Surrogate-model predictions

ZrSiO4 (I41/amd), C on Zr's site next to Sn on Zr's site | ML-estimated HSE06 | binding energy E_b (C_Zr• + Sn_Zr× ⇌ (C_Zr-Sn_Zr)•, positive if bound) 0.34 eV
cadmium(II) telluride (CdTe), substitutional Ag on the Cd site adjacent to vanadium at an interstitial site | estimated HSE06 | binding energy E_b (Fermi level at the conduction band minimum, positive if bound) 0.44 eV
4H-carborundum, K_i-O_i complex | ML-estimated HSE06 | binding energy E_b (K_i• + O_i′′ ⇌ (K_i-O_i)′, positive if bound) 1.49 eV
monoclinic hafnium dioxide, F_O-Nb_Hf complex | ML-predicted HSE06 | binding energy E_b (F_O′ + Nb_Hf′ ⇌ (F_O-Nb_Hf)′′, positive if bound) 0.27 eV